Within ML-r2SCAN+rVV10 with HSE06 band edges, ScAuSn (110) on a Sc2S3 (001) substrate is found to have a valence offset (film less substrate) of 1.78 eV.
Within ML-r2SCAN+rVV10 with HSE06 band edges, KF (100) on a Bi2OS2 (001) substrate, fit 2 is found to have a valence offset (film less substrate) of -3.12 eV.
Within ML-r2SCAN+rVV10 with HSE06 band edges, ZnSe2 (100) on a BaSnO3 (110) substrate is found to have a valence offset (film less substrate) of 2.59 eV.
Within ML-r2SCAN+rVV10 with HSE06 band edges, CaGa2As2 (10-14) on a ZnGeP2 (110) substrate is found to have a valence offset (film less substrate) of 1.29 eV.
P4/nmm NaMgAs(001) on R-3m BaTiF6(01-12), fit 2 was studied in ML-r2SCAN+rVV10 with HSE06 band edges, where its valence offset (film less substrate) equals 5.94 eV.
LiNbO2 (0001) on a Si2N2O (010) substrate, fit 4 was studied in ML-r2SCAN+rVV10 with HSE06 band edges, where its valence offset (film less substrate) equals 3.44 eV.
R-3 CaSnF6(01-12) on P43212 ZnP2(001) was studied in ML-r2SCAN+rVV10 with HSE06 band edges, where its valence offset (film less substrate) equals -5.82 eV.
ZnO (11-20) on a Ca2AsI (10-14) substrate was studied in ML-r2SCAN+rVV10 with HSE06 band edges, where its valence offset (film less substrate) equals -2.08 eV.
Sr3As4 (010) on a tetragonal BaTiO3 (100) substrate was studied in ML-r2SCAN+rVV10 with HSE06 band edges, where its valence offset (film less substrate) equals 3.06 eV.
Within ML-r2SCAN+rVV10 with HSE06 band edges, Cmcm InVO4(010) on F-43m CdSe(100), fit 2 is found to have a valence offset (film less substrate) of -2.45 eV.
Within ML-r2SCAN+rVV10 with HSE06 band edges, R3m ZrCl2(0001) on Fd-3m Ge(110) is found to have a valence offset (film less substrate) of -0.23 eV.
Within ML-r2SCAN+rVV10 with HSE06 band edges, Na2Se (110) on an InN (0001)A substrate is found to have a valence offset (film less substrate) of -0.62 eV.